Estimates for ideal, clean interfaces

P6₃/mmc Hf(0001) deposited on Fm-3m Cu(100) was studied in ML-r2SCAN+rVV10, where its work of separation per unit area equals 3.9 J/m².

Fm-3m CoSi₂(110) deposited on Fd-3m YPt₂(111) was studied in ML-r2SCAN+rVV10, where its work of separation per unit area equals 3.4 J/m².

Within ML-r2SCAN+rVV10, a Nb(110) coating on bismite-type Bi₂O₃(−101) (remark: this method failed a lab check: a work of adhesion's change between two substrates) is found to have an interface separation energy of 2.6 J/m².

Within ML-r2SCAN+rVV10, a Ce(001) coating on CrB-type NbB(111) (remark: this method has passed no lab check, and failed one on pairs that react) is found to have an interface separation energy of 3.2 J/m².

Within ML-r2SCAN+rVV10, R-3m Y2C(0001) on P63/mmc AuSn(0001) is found to have a work of separation per unit area of 2.9 J/m².

Within ML-r2SCAN+rVV10, P-6m2 GaSe(0001) on Fm-3m RbBr(110) is found to have a work of separation per unit area of 0.2 J/m².

an Y(0001) coating on Co2Si-type Ni₂Si(210) was studied in ML-r2SCAN+rVV10 (remark: this method has passed no lab check, and failed one on pairs that react), where its interface separation energy equals 3.5 J/m².

Within ML-r2SCAN+rVV10, I-42d AgGaSe2(101) on I-42d CuBSe2(101) is found to have a work of separation per unit area of 0.8 J/m².

Pm-3m Ni₃Si(111) deposited on F-43m InP(100) was studied in ML-r2SCAN+rVV10 (remark: this method failed a lab check: work of separation), where its work of separation per unit area equals 2.6 J/m².

Fm-3m Au(110) on I222 Ag2BaSnSe4(001) was studied in ML-r2SCAN+rVV10 (remark: this method failed a lab check: work of separation), where its work of separation per unit area equals 1 J/m².

Pm-3m YAg(110) deposited on Fddd TiGe₂(010) was studied in ML-r2SCAN+rVV10, where its work of separation per unit area equals 2.1 J/m².

Within ML-r2SCAN+rVV10, Im-3m Fe(100) on Pm-3m HoRh(110) is found to have a work of separation per unit area of 3.3 J/m².

Within ML-r2SCAN+rVV10, P6₃mc Ru₇B₃(10-10) deposited on C2/m Ni₃Sn₄(20-1) is found to have a work of separation per unit area of 3.3 J/m².

R-3m PtTe(0001) deposited on Pm-3m Cu₃Au(111) was studied in ML-r2SCAN+rVV10, where its work of separation per unit area equals 1.3 J/m².

Within ML-r2SCAN+rVV10, R-3m BaTiF6(01-12) on F-43m TmNiSb(110) is found to have a work of separation per unit area of 1 J/m².

an Ag(001) coating on Co2Si-type Ni₂Si(210) was studied in ML-r2SCAN+rVV10 (remark: this method has passed no lab check, and failed one on pairs that react), where its interface separation energy equals 2.4 J/m².

Within ML-r2SCAN+rVV10, Pnma PrScO₃(100) deposited on Cmc2₁ Sr₂Nb₂O₇(010) is found to have a work of separation per unit area of 1.3 J/m².

P6₃mc MoN(11-20) deposited on P-3m1 TiS₂(0001) was studied in ML-r2SCAN+rVV10 (remark: this method failed a lab check: work of separation), where its work of separation per unit area equals 1.6 J/m².

Within ML-r2SCAN+rVV10, Pm-3n V3Si(100) on F-43m BP(110) (remark: this method failed a lab check: work of separation) is found to have a work of separation per unit area of 3.2 J/m².

Within ML-r2SCAN+rVV10, Im-3m V(100) on R-3m NaInS2(10-11) (remark: this method failed a lab check: work of separation) is found to have a work of separation per unit area of 2.6 J/m².

Fm-3m Pb(100) deposited on Fm-3m RbF(100) was studied in ML-r2SCAN+rVV10 (remark: this method failed a lab check: work of separation), where its work of separation per unit area equals 0.2 J/m².

Within ML-r2SCAN+rVV10, I4/m Hf₅Te₄(100) deposited on I4₁/a CaZnF₄(001) (remark: this method failed a lab check: work of separation) is found to have a work of separation per unit area of 0.8 J/m².

Within ML-r2SCAN+rVV10, a Cd(0001) coating on Sn-ended orthorhombic perovskite-type SrSnO₃(010) (remark: this method failed a lab check: a work of adhesion's change between two substrates) is found to have an interface separation energy of 1.1 J/m².

an Al(001) coating on orthorhombic perovskite-type LaScO₃(010) was studied in ML-r2SCAN+rVV10 (remark: this method failed a lab check: a work of adhesion's change between two substrates), where its interface separation energy equals 1.6 J/m².

Within ML-r2SCAN+rVV10, Cmcm SrSn(010) on P-6m2 WN(0001) is found to have a work of separation per unit area of 2.7 J/m².

R-3m Y₂C(0001) deposited on P-3m1 BaMg₂Sb₂(0001) was studied in ML-r2SCAN+rVV10 (remark: this method failed a lab check: work of separation), where its work of separation per unit area equals 1.3 J/m².

Within ML-r2SCAN+rVV10, Pnma SrNbO₃(010) deposited on P-6m2 MoC(10-10) is found to have a work of separation per unit area of 3.2 J/m².

Within ML-r2SCAN+rVV10, P63/mmc Co(10-10) on Pm-3m RuAl(110) is found to have a work of separation per unit area of 4.2 J/m².

Within ML-r2SCAN+rVV10, Fm-3m Rh2P(110) on I-4 Zr3Te(100) is found to have a work of separation per unit area of 3.1 J/m².

Within ML-r2SCAN+rVV10, P6₃/mmc Re(0001) deposited on F-43m CuCl(111)A (remark: this method failed a lab check: work of separation) is found to have a work of separation per unit area of 2 J/m².

P6₃/mmc Co(0001) deposited on P4₂/mnm RuO₂(101) was studied in ML-r2SCAN+rVV10, where its work of separation per unit area equals 3 J/m².

Fm-3m Al(100) deposited on Pnma CaSnO₃(010) was studied in ML-r2SCAN+rVV10 (remark: this method failed a lab check: work of separation), where its work of separation per unit area equals 2.5 J/m².